Compound	Symmetry	System	Functional	Remark	Result
TiBa2S4	No. 11	Nb(Ti)	ML-DD-RSH-CAM	further charges may be stable	(1+/0) charge transition level above the VBM 2.88 eV
AuCa on zirconia	-	-	ML-r2SCAN	a learned potential made the glass; this method failed a lab check	Φ_m,eff 3.57 eV
PdLaSe	No. 77	-	ML-PBEsol	-	bulk modulus K 86 GPa
Nb2Fe2Lu2Zn3As2N6O	No. 139	-	ML-r2SCAN	-	E_f -1.01 eV per atom
monolayer SnS2 on HfSiS	-	-	ML-r2SCAN+rVV10 with HSE06 band edges	this method failed a lab check	electron Schottky barrier 0.25 eV
Sc5P4Pd2S2	Ibam	-	ML-r2SCAN+rVV10	-	shear modulus 58 GPa
I222 Ag2BaSnS4(010) with a P6_3/mmc Ti2AlC(0001) overlayer	-	-	ML-r2SCAN+rVV10 with HSE06 band edges	this method failed a lab check	electron Schottky barrier 0.87 eV
non-crystalline ZrMoNiN (atomic ratio Zr:Mo:Ni:N = 48:29:14:9)	-	-	ML-r2SCAN	a learned potential made the glass	formation energy relative to the pure elements -0.24 eV per atom
NiSb2Se4	No. 12	calculated at 300 K	ML-r2SCAN+rVV10	-	lattice contribution to thermal conductivity in the isotopically pure limit 1.71 W/m-K
non-crystalline Al–La–Hf–O–N (18.1 at.% Al, 12.2 at.% La, 9 at.% Hf, 55.3 at.% O and 5.5 at.% N)	-	-	ML-r2SCAN	a learned potential made the glass	static dielectric constant 16.6
W8Mo8Ta21Hf3	No. 160	-	ML-r2SCAN	-	bulk modulus K 230 GPa
non-crystalline Si–Zr–Ca–O (25.4 at.% Si, 4.9 at.% Zr, 4.5 at.% Ca and 65.2 at.% O)	-	-	ML-r2SCAN with HSE06's shift	a learned potential made the glass; this method failed a lab check	estimated optical band gap (Tauc) 6.00 eV
BiSr3N	No. 221	S(N)	ML-DD-RSH-CAM	further charges may be stable	(1+/0) charge transition level above the VBM 0.91 eV
PdCrRe2O8	Cmmm	-	ML-r2SCAN	-	bulk modulus K 233 GPa
1L tin monoxide contacted by indium(101)	-	-	ML-r2SCAN+rVV10 with HSE06 band edges	this method failed a lab check	electron Schottky barrier 1.57 eV
ScAgAu2As5	Pmmm	-	ML-r2SCAN+rVV10	-	E_f -0.23 eV per atom